Surrogate-model predictions for possibly hypothetical materials (not first-principles results)

compound	space group	functional	K_0 [GPa]
monoclinic PaRb2Br4Cl2	C2/m, no. 12	ML-r²SCAN+rVV10	16.8